Estimated by a model fitted to DFT

| formula | theory | remark | work of separation W_sep [J/m2] |
|---|---|---|---|
| Pm-3m MgAg(110) on R-3m CdCl2(0001) | surrogate r²SCAN+rVV10 | this method failed a lab check: work of separation | 0.29 |
| R-3m La2GeI2(0001)/Pbca PdS2(001) junction | surrogate r²SCAN+rVV10 | - | 0.27 |
| Fm-3m YSe(100)/P6/mmm YCo5(10-10) junction | surrogate r²SCAN+rVV10 | - | 2.72 |
| I4/m Nb5Te4(100)/P42/m PdS(110) junction | surrogate r²SCAN+rVV10 | this method failed a lab check: work of separation | 0.76 |
| Pm-3m TiTc(100) on P21/m HfSe3(10-1) | surrogate r²SCAN+rVV10 | this method failed a lab check: work of separation | 3.04 |
| Fm-3m Pt(111)/Fm-3m Co(100) junction | surrogate r²SCAN+rVV10 | - | 5.11 |
| P6/mmm ScB2(0001) on C2/m Pt3Si(10-1) | surrogate r²SCAN+rVV10 | - | 4.52 |
| Pm-3m TbHg(100)/Pnma GdGaO3(100) junction | surrogate r²SCAN+rVV10 | this method failed a lab check: work of separation | 1.99 |
| Rh(111)/B-terminated MgB2(0001) | surrogate r²SCAN+rVV10 | this method has passed no lab check, and failed one on pairs that react | 5.35 |
| Fm-3m TbTe(100)/P3m1 CuScS2(11-20) junction | surrogate r²SCAN+rVV10 | this method failed a lab check: work of separation | 1.1 |
| C2/m Pt3Si(11-1) on Fd-3m LaPt2(111) | surrogate r²SCAN+rVV10 | - | 3.65 |
| Fm-3m Pt(110)/R-3m BaSiF6(10-10) junction | surrogate r²SCAN+rVV10 | this method failed a lab check: work of separation | 0.35 |
| I4/mcm Ta2Ni(110)/R-3m CuCrO2(1-102) junction | surrogate r²SCAN+rVV10 | this method failed a lab check: work of separation | 3.05 |
| F-43m CdSe(110) on P63/mmc BaAgP(10-10) | surrogate r²SCAN+rVV10 | - | 0.71 |
| Pa-3 PdSb2(111)/P-31m Ta2N(0001) junction | surrogate r²SCAN+rVV10 | - | 3.41 |
| P63/mmc AuSn(0001)/Fm-3m TaN(100) junction | surrogate r²SCAN+rVV10 | - | 1.63 |
| R-3m B(10-11)/Cmc21 Si2N2O(010) junction | surrogate r²SCAN+rVV10 | - | 3.89 |
| V(110)/TiAl-terminated Ti3AlC(111) | surrogate r²SCAN+rVV10 | this method has passed no lab check, and failed one on pairs that react | 4.78 |
| Fm-3m Ni(111)/Fd-3m YIr2(111) junction | surrogate r²SCAN+rVV10 | - | 3.54 |
| P63/mmc VP(10-10)/P63cm YInO3(10-10) junction | surrogate r²SCAN+rVV10 | this method failed a lab check: work of separation | 1.41 |
| Pnnm PtGe2(010) on Pm-3m KMnF3(111) | surrogate r²SCAN+rVV10 | this method failed a lab check: work of separation | 0.85 |
| P21/c MoO2(10-1)/P63/mmc Hf(0001) junction | surrogate r²SCAN+rVV10 | - | 4.3 |
| P63/mmc MnAs(10-10)/Fm-3m Th(111) junction | surrogate r²SCAN+rVV10 | - | 2.53 |
| Cmcm Zr3AlN(001)/Pmn21 TaIrTe4(001) junction | surrogate r²SCAN+rVV10 | - | 1.48 |
| Zn(0001)/HfSiO4(101) | surrogate r²SCAN+rVV10 | this method failed a lab check: a work of adhesion's change between two substrates | 0.88 |
| Fm-3m TbAs(100)/P3121 BaZnO2(01-12) junction | surrogate r²SCAN+rVV10 | this method failed a lab check: work of separation | 1.26 |
| Pbca PdS2(001) on R-3m NaErS2(10-14) | surrogate r²SCAN+rVV10 | - | 0.48 |
| P63/mmc Ti3AlC2(0001) on Cmc21 Al4CO4(110) | surrogate r²SCAN+rVV10 | this method failed a lab check: work of separation | 1.81 |
| I41md NbP(101)/P-3m1 SnS2(0001) junction | surrogate r²SCAN+rVV10 | this method failed a lab check: work of separation | 2.07 |
| Fd-3m TiW(100) [bcc (100)]/Fm-3m LaP(100) junction | surrogate r²SCAN+rVV10 | this method failed a lab check: work of separation | 2.71 |
| F-43m LiAlSi(110)/P-4m2 InGaP2(112) [zincblende (110)] junction | surrogate r²SCAN+rVV10 | - | 1.97 |
| Pb(001)/YOF(0001) | surrogate r²SCAN+rVV10 | this method failed a lab check: a work of adhesion's change between two substrates | 0.32 |